These calculated values have been blurred a little, so none is exact

formula & space group & case & method & remark & result \\
\hline
hafnium zirconate & Pc & Si-vacancy pair (SiHf–VHf), chemically ordered alloy & approximate HSE06 & the host may rearrange around Si_Hf–v_Hf(-1); Si_Hf–v_Hf(-4) may not be converged & transition level ε(4-/-) measured from the VBM 1.47 eV \\
cubic diamond (carbon) & - & H-H pair (H_i–H_i) & approximate HSE06 & at or just beyond a band edge in HSE06 & transition level ε(0/2+) measured from the VBM -0.07 eV \\
β-gallia & - & Al-Fe pair (AlGa–FeGa) & approximate HSE06 & - & transition level ε(-/0) measured from the VBM 4.09 eV \\
diamond cubic elemental silicon & - & Pt-Li pair (Pt_Si–Li_i) & approximate HSE06 & at or just beyond a band edge in HSE06 & transition level ε(+/2+) measured from the VBM -0.5 eV \\
hafnon (hafnium orthosilicate) & - & Al-La pair (AlSi–LaHf) & approximate HSE06 & Al_Si–La_Hf can rearrange into a lower defect & transition level ε(-/0) measured from the VBM 0.58 eV \\
alpha-quartz SiO2 & P3221 & C on Si's site next to Hf on Si's site & approximate HSE06 & C_Si–Hf_Si(-2) can rearrange into a lower defect; C_Si–Hf_Si(-2) has rearranged away from the named sites; the host may rearrange around C_Si–Hf_Si(-2); C_Si–Hf_Si can rearrange into a lower defect & transition level ε(2-/0) measured from the VBM 6.33 eV \\
zinc-blende SiGe & - & P-vacancy pair (PGe–VGe), chemically ordered alloy & approximate HSE06 & P_Ge–v_Ge(+1) can rearrange into a lower defect; P_Ge–v_Ge(0) can rearrange into a lower defect; P_Ge–v_Ge can rearrange into a lower defect & transition level ε(0/+) measured from the VBM -0.07 eV \\
β-trisilicon tetranitride & P63/m & Ge dopant on a Si site (GeSi) & approximate HSE06 & - & transition level ε(2-/0) measured from the VBM 4.38 eV \\
cubic yttrium(III) oxide & - & N-N pair (NO–NO) & approximate HSE06 & - & transition level ε(2-/+) measured from the VBM 3.36 eV \\
4H-SiC & P63mc & Ti on Si's site next to interstitial N & approximate HSE06 & Ti_Si–N_i can rearrange into a lower defect & transition level ε(0/+) measured from the VBM 0.54 eV \\
wurtzite gallium(III) nitride & P63mc & B-Ga pair (B_Ga–Ga_i) & approximate HSE06 & the host may rearrange around B_Ga–Ga_i(-1) & transition level ε(-/0) measured from the VBM 3.34 eV \\
h-boron nitride & - & O-H pair (O_N–H_i) & approximate HSE06 & O_N–H_i(+2) is lower with its parts further apart & transition level ε(+/2+) measured from the VBM -0.01 eV \\
monoclinic hafnium dioxide & P21/c & Sn-W pair (SnHf–WHf) & approximate HSE06 & - & transition level ε(0/+) measured from the VBM 3.25 eV \\
cassiterite (stannic oxide) & - & Nb-Zn pair (NbSn–ZnSn) & approximate HSE06 & - & transition level ε(-/0) measured from the VBM 1.06 eV \\
InGaZnO4 & P2/m & Sn on Ga's site next to W on In's site, an ordered alloy & approximate HSE06 & Sn_Ga–W_In(+4) can rearrange into a lower defect; Sn_Ga–W_In(+4) may not be converged; Sn_Ga–W_In(+3) can rearrange into a lower defect & transition level ε(3+/4+) measured from the VBM 1.64 eV \\
monoclinic ZrO2 & P21/c & C on O's site next to Mg on Zr's site & approximate HSE06 & - & transition level ε(2+/4+) measured from the VBM 2.65 eV \\